Machine-learning estimates for real and hypothetical materials (not first-principles results):

crystal, symmetry, theory, remark, predicted band gap [eV]
intermetallic NbTc2, No. 139, ML-r²SCAN, -, 0.00
Sr2Pb2ErCu3O8, No. 123, ML-r²SCAN+U, 4f levels left out, 0.96
intermetallic Ta9Ti3Al8Cr8, No. 5, ML-r²SCAN, -, 0.00
Ca8CoMn8Si7O32, No. 8, ML-r²SCAN+U, -, 1.78
strontium tin phosphide (Sr2SnP4), No. 115, ML-r²SCAN+rVV10, -, 0.15
yttrium nickel oxide (Y4Ni2O3), No. 221, ML-r²SCAN, -, 0.00
potassium titanium niobium oxide (KTiNbO5), No. 15, ML-r²SCAN+U, -, 3.27
intermetallic Rh3Pt8Ag, No. 160, ML-r²SCAN, -, 0.00